A fitted model's guesses for real and hypothetical materials (not simulated directly).

Calculations on Na3FeZrO4(CO3) [P1] with ML-r2SCAN+U shifted to the HSE06 gap yield a long-wavelength refractive index of 1.77.

With ML-HSE06 + spin-orbit coupling, we obtain for the Zn0.3125Cd0.6875Se–InP heterointerface grown on GaSb(001) an estimated band gap of InP of 0.97 eV.

With ML-r2SCAN meta-GGA, we obtain for PaFe3 [P63/mmc] a mean ε2 over 800–2500 nm (interband only, no Drude term) of 47.5.

Calculations on BaMg4MnBN8 [C2/m] with ML-r2SCAN meta-GGA yield a highest magnetic moment on any atom of 1.96 μB.

With ML-r2SCAN+rVV10 with HSE06 band edges, we obtain for α-W(110) on cubic PbS(111) (remark: this method failed a lab check) a barrier height Φ_Bp of 0.62 eV.

Calculations on Y3GaS6 [C2/c] with ML-HSE06 hybrid DFT yield a birefringence magnitude of 0.061.

Calculations on SrGa3In3 [Pmmn] with ML-r2SCAN meta-GGA yield an energy of the lowest plasmon mode of 11.9 eV.

With ML-r2SCAN with HSE06 band edges, we obtain for RuO2 on 3C-SiC(001) (remark: this method failed a lab check) a barrier height Φ_Bp of 1.45 eV.